Estimates for ideal, clean interfaces

| Formula | Method | Work of separation W$_{sep}$ [J m⁻²] |
|---|---|---|
| tetragonal HfO$_{2}$(100)/rhombohedral GaF$_{3}$(01$\bar{1}$2) | surrogate r2SCAN+rVV10 | 0.88 |